Estimated by a model fitted to DFT

surrogate DFT-HSE06 run on Hf1 O4 Zr1 (space group Pc), complex formed by Ag at the Zr position and a H interstitial defect (Ag_Zr–H_i), ordered mixed crystal (remark: shallow levels aren't counted) finished: (-2/-1) level relative to the valence band maximum = 1.62 eV
ML-predicted DFT-HSE06 run on zinc-blende GaP (space group F-43m), complex formed by N at the P position and a Mn interstitial defect (N_P–Mn_i) (remark: shallow levels aren't counted) finished: (-1/0) level relative to the valence band maximum = 2.14 eV
estimated DFT-HSE06 run on β-Ga2O3, complex formed by Sn at the Ga position and a Mn interstitial defect (Sn_Ga–Mn_i) (remark: shallow levels aren't counted) finished: (+2/+3) level relative to the valence band maximum = 2.18 eV
estimated DFT-HSE06 run on 2H-MoS2, complex formed by Ge at the Mo position and Li at the Mo position (Ge_Mo–Li_Mo) (remark: shallow levels aren't counted) finished: (-3/-2) level relative to the valence band maximum = 1.13 eV
estimated DFT-HSE06 run on rutile SnO2 (space group P4_2/mnm), complex formed by Al at the Sn position and a K interstitial defect (Al_Sn–K_i) (remark: shallow levels aren't counted) finished: (0/+1) level relative to the valence band maximum = 0.42 eV
ML-DFT-HSE06 run on h-BN (space group P63/mmc), La on B's site next to interstitial Fe (remark: shallow levels aren't counted) finished: (+1/+2) level relative to the valence band maximum = 1.14 eV
ML-predicted DFT-HSE06 run on β-Si3N4, complex formed by B at the Si position and Sn at the Si position (B_Si–Sn_Si) (remark: shallow levels aren't counted) finished: (-3/-1) level relative to the valence band maximum = 4.69 eV
ML-estimated DFT-HSE06 run on monoclinic ZrO2, complex formed by Lu at the Zr position and a H interstitial defect (Lu_Zr–H_i) (remark: shallow levels aren't counted) finished: (0/+1) level relative to the valence band maximum = 0.33 eV
surrogate DFT-HSE06 run on baddeleyite-type HfO2, complex formed by Al at the Hf position and Re at the Hf position (Al_Hf–Re_Hf) (remark: shallow levels aren't counted) finished: (+1/+2) level relative to the valence band maximum = 2.23 eV
ML-predicted DFT-HSE06 run on tetragonal SrTiO3 (space group I4/mcm), In on Sr's site next to a vacancy of Ti (remark: shallow levels aren't counted) finished: (-3/+1) level relative to the valence band maximum = 1.2 eV
surrogate DFT-HSE06 run on zinc-blende AlAs, complex formed by Ca at the Al position and an O interstitial defect (Ca_Al–O_i) (remark: shallow levels aren't counted) finished: (0/+1) level relative to the valence band maximum = 0.2 eV
ML-predicted DFT-HSE06 run on rhombohedral perovskite LaAlO3, complex formed by Ti at the La position and Y at the Al position (Ti_La–Y_Al) (remark: shallow levels aren't counted) finished: (-1/0) level relative to the valence band maximum = 4.58 eV